ML-r2SCAN+rVV10 gives amorphous ZnO-GeO2-Al2O3 (28.1 mol% GeO2 and 8.1 mol% Al2O3, balance ZnO) (remark: a learned potential made the glass) an energy of formation of -1.9 eV/atom.
ML-r2SCAN+rVV10 predicts that amorphous Al0.78Ga0.22O1.5 (remark: a learned potential made the glass) has an energy of formation of -2.9 eV/atom.
ML-r2SCAN+rVV10 predicts that amorphous WO3-SnO2 (44 mol% SnO2, balance WO3) (remark: a learned potential made the glass) has an energy of formation of -2.0 eV/atom.
ML-r2SCAN+rVV10 predicts that amorphous SiO2-TiO2-Ta2O5 (21.7 mol% TiO2 and 8.7 mol% Ta2O5, balance SiO2) (remark: a learned potential made the glass) has an energy of formation of -3.0 eV/atom.
ML-r2SCAN+rVV10 predicts that amorphous HfO2-Al2O3-ZrO2-Sc2O3 (23.6 mol% ZrO2, 18.6 mol% Al2O3 and 5.6 mol% Sc2O3, balance HfO2) (remark: a learned potential made the glass) has an energy of formation of -3.6 eV/atom.
ML-r2SCAN+rVV10 predicts that amorphous Ga38In26Te36 (remark: a learned potential made the glass) has an energy of formation of -0.2 eV/atom.
ML-r2SCAN+rVV10 predicts that amorphous B60N24W16 at 2.821 g/cm³ (remark: a learned potential made the glass) has an energy of formation of -0.3 eV/atom.
ML-r2SCAN+rVV10 gives amorphous Zr0.51Sn0.37Ge0.12O2 (remark: a learned potential made the glass) an energy of formation of -2.7 eV/atom.
ML-r2SCAN+rVV10 gives amorphous As52Ge20Se28 (remark: a learned potential made the glass) an energy of formation of 0.0 eV/atom.
ML-r2SCAN+rVV10 predicts that amorphous B59Al33Si8 oxynitride with 50% N (remark: a learned potential made the glass) has an energy of formation of -1.9 eV/atom.
ML-r2SCAN+rVV10 gives amorphous Al2O3-SiO2-BaO-ZnO (36.1 mol% SiO2, 9 mol% BaO and 4.5 mol% ZnO, balance Al2O3) (remark: a learned potential made the glass) an energy of formation of -3.1 eV/atom.
ML-r2SCAN+rVV10 predicts that amorphous Ga0.49Zn0.45In0.06O1.275 (remark: a learned potential made the glass) has an energy of formation of -1.8 eV/atom.
ML-r2SCAN+rVV10 gives amorphous Ga17Ge11Se72 (remark: a learned potential made the glass) an energy of formation of -0.3 eV/atom.
ML-r2SCAN+rVV10 predicts that amorphous As22Ge30Se48 (remark: a learned potential made the glass) has an energy of formation of -0.1 eV/atom.
ML-r2SCAN+rVV10 predicts that amorphous Mg43Se26Si31 (remark: a learned potential made the glass) has an energy of formation of -0.6 eV/atom.
ML-r2SCAN+rVV10 predicts that amorphous Co68H32 (2.023 g/cc) (remark: a learned potential made the glass) has an energy of formation of 0.2 eV/atom.